Estimates, from a fitted model

# ML-estimated band gap [electron volts]; ML-estimated thermal conductivity [W/m·K]
KZnAgSe₃ (F4̄3m, no. 216) 1.39, 0.82
In₀.₅₃Ga₀.₃₇Al₀.₁Sb₀.₂As₀.₈ (F4̄3m, no. 216) 0.71, 3.63
NI3 1.57, 1.11
ZrSrLi₂Se₄ 2.28, 1.50
BiAgK₂Cl₆ 2.70, 0.422
KZrCuSe₂.₉₅S₀.₀₅ 0.96, 0.94
Tm₀.₉Yb₀.₁I₃ 3.24, 0.73
rubidium tetrafluorozincate 7.52, 1.81
InGd₄SbS₉ 2.11, 0.71
Pr0.9Nd0.1AgSe2 1.55, 0.66
Cs₀.₆Rb₂.₄Bi₂Br₉ 2.58, 0.242
Rb2TaAgSe4 2.26, 0.65
CuGaCd₂Se₄ 1.37, 2.75
Al₀.₃₄In₀.₆₆As 1.18, 6.3
Zn₀.₄Cd₀.₆GeP₂ 1.93, 9.3
Ge₀.₂₆Sn₀.₇₄Ce₂Te₄ 0.67, 0.61
Ag₂ZnI₄ 3.38, 0.413
MnRbGe₃As₃ 0.81, 1.82
Mn₀.₉Cd₀.₁SbS₂Br 1.82, 0.96
BaSe₂.₄S₀.₆ 1.87, 0.91
YSiAg₁₁S₉ 1.60, 0.311
Mn2B0.4Al0.6O4 2.11, 3.03
Sn₂SbSe₀.₅₃S₁.₄₇I₃ 1.55, 0.462
Pb₀.₉Bi₀.₁S 0.51, 0.85